Estimated by a model fitted to DFT

| crystal | symmetry | case | method | binding energy of the complex for (Fe_{Hf}–Y_{Hf})¹⁻ formed from Fe_{Hf}⁰ + Y_{Hf}¹⁻ (positive = bound) [eV] |
|---|---|---|---|---|
| monoclinic hafnium(IV) oxide | No. 14 | Y–Fe complex (Y_{Hf}–Fe_{Hf}) | surrogate HSE06 | 0.27 |